Machine-learning estimates, not calculations

{"formula": "2H-WS2", "sg": "P63/mmc", "case": "Se_S-N_i complex", "xc": "surrogate HSE06", "remark": "shallow levels aren't counted", "thermodynamic 0/-1 level above the valence band [eV]": 0.91}
{"formula": "monoclinic HfO2", "case": "nearest-neighbour configuration of H at an interstitial site and substitutional Sn on the Hf site", "xc": "ML-HSE06", "pair binding energy at total charge +1 [eV]": 0.1}
{"formula": "wurtzite BeO", "case": "mobile interstitial Pt, q = +2", "xc": "ML-estimated r2SCAN", "migration barrier [eV]": 1.53}
{"formula": "zircon, ZrSiO4", "case": "C_O–V_O pair, q = 0", "xc": "ML-predicted r2SCAN", "rate-limiting migration barrier [eV]": 2.25}
{"formula": "α-quartz SiO2", "case": "nearest-neighbor pair of an extra, interstitial Na atom and a Li interstitial", "xc": "estimated HSE06", "remark": "shallow levels aren't counted", "ε(+2/0) − E_V [eV]": 5.12}
{"formula": "bulk 2H-MoS2", "case": "Lu on Mo's site next to Si on Mo's site", "xc": "ML-predicted HSE06", "remark": "shallow levels aren't counted", "transition level below conduction band (-2/-3) [eV]": 0.14}
{"formula": "bixbyite In2O3", "sg": "Ia-3", "case": "Cl in place of one O atom paired with Ti at an In site", "xc": "ML-HSE06", "charge-conserving binding energy for Cl_O(+1) + Ti_In(+1) → Cl_O–Ti_In(+2) [eV]": -0.38}
{"formula": "wurtzite GaN", "case": "1NN complex of the Fe_Ga substitutional defect with one As atom in place of a host Ga atom", "xc": "ML-HSE06", "binding energy (attraction positive) for As_Ga(0) + Fe_Ga(-1) → As_Ga–Fe_Ga(-1) [eV]": 0.28}
{"formula": "diamond", "case": "Ti in place of one C atom next to a H atom at an interstitial site", "xc": "ML-estimated HSE06", "remark": "shallow levels aren't counted", "thermodynamic 0/-1 level above the valence band [eV]": 3.57}
{"formula": "c-Si", "case": "complex of Mg replacing a Si atom and a Li atom at an interstitial site", "xc": "ML-HSE06", "binding energy (attraction positive) for Mg_Si(-1) + Li_i(+1) → Mg_Si–Li_i(0) [eV]": 0.81}
{"formula": "β-Ga2O3", "case": "nearest-neighbor pair of an extra, interstitial Li atom and a Ta atom occupying a Ga site", "xc": "surrogate HSE06", "binding energy of the complex formed via Ta_Ga(0) + Li_i(+1) → Ta_Ga–Li_i(+1) [eV]": 0.12}
{"formula": "4H-SiC", "case": "complex of Mg substituting for Si and Ta substituting for Si at nearest-neighbour separation", "xc": "ML-estimated HSE06", "remark": "shallow levels aren't counted", "depth of the +1/0 level below the CBM [eV]": 2.87}